compound  method  rigid work of separation [J/m2]
1L Sb2Te3/Mo(110) interface  ML-r²SCAN+rVV10  2.92
1L GeSe/Ta(110) interface  ML-r²SCAN+rVV10  4.73